Surrogate-model predictions

| crystal | symmetry | case | theory | result |
|---|---|---|---|---|
| α-quartz SiO2 | P3221 | Sn substituting for Si beside Br replacing an O atom | ML-estimated HSE06 | binding energy (positive if they attract) (Br_O(+1) + Sn_Si(0) + h⁺ → Br_O–Sn_Si(+2)) 0.59 eV |
| 4H-silicon carbide | - | Ge substituting for Si adjacent to vanadium substituting for C | ML-HSE06 hybrid DFT | E_bind (Ge_Si^{0} + vanadium_C^{+1} -> (Ge_Si–vanadium_C)^{+1}, positive means attraction) 0.19 eV |